All values below are estimates from a machine-learned model of what the named method would give, not calculations or measurements. Some random noise has been added.

For Mg on Ga's site next to interstitial vanadium in wurtzite GaN (P63mc), estimated HSE06 hybrid DFT gives the E_bind for neutral defects (positive means attraction) as 4.4 eV.
Entry for interstitial Ni next to interstitial Zr in zinc-blende GaSb (F-43m): estimated HSE06 hybrid DFT binding energy (positive if they attract) (between neutral defects) = 0.57 eV.
Based on estimated HSE06 hybrid DFT, the pair binding energy (positive if bound) for neutral pair from neutral constituents for the Ru–Cr complex (Ru_Zn–Cr_i) in zinc telluride (#216) is estimated at about 2.2 eV.
According to estimated HSE06 hybrid DFT, the binding energy (positive if they attract) (between neutral defects) for a defect pair of a vanadium-for-silicon substitution and a gallium-for-silicon substitution in zircon (O4SiZr) equals 4.8 eV.
Modelling interstitial Au next to interstitial Fe in α-quartz SiO2 (P3221) with estimated HSE06 hybrid DFT, one finds that the Eb (neutral defects, isolated defects minus complex) is 2.58 eV.
For the Al–B complex (Al(In)–B(i)) in bixbyite In2O3, estimated HSE06 hybrid DFT gives the binding energy (positive if they attract) (between neutral defects) as 1.0 eV.
For the titanium–vacancy complex (Tiᵢ–V_O) in tetragonal SnO, the pairing energy (positive = bound) for neutral defects at the estimated HSE06 hybrid DFT level of theory is 0.2 eV.
In this work, the binding energy (positive if they attract) (between neutral defects) for a complex of an As vacancy defect and a W interstitial in gallium monoarsenide at the estimated HSE06 hybrid DFT level is 2.37 eV.
The estimated HSE06 hybrid DFT complex binding energy (neutral defects, > 0 is attractive) for the H_i–Ag_In complex in zinc-blende InP is 2.1 eV.
Our estimated HSE06 hybrid DFT estimate of the binding energy (positive if they attract) (between neutral defects) for a Mg–La defect pair (Mg_Zr–La_Zr) in zircon-type ZrSiO4 is -0.2 eV.
Q: What is the estimated HSE06 hybrid DFT neutral-pair binding energy (positive when the pair is more stable than its separate neutral parts) for the Cr adatom and an extra S atom on the monolayer on neighbouring sites in monolayer MoS2? A: 3.55 eV.
In the estimated HSE06 hybrid DFT description of the Va(Zn)-Mn(i) complex in wurtzite zinc monoxide (P63mc), the E_bind (positive means attraction) for neutral pair from neutral constituents is about 6.9 eV.
